Machine-learning estimates, not calculations

{"formula": "YGe3(010) (Cmcm) covered by Mo2N(101) (I41/amd)", "xc": "ML-predicted r2SCAN+rVV10", "work of separation [J/m²]": 3.99}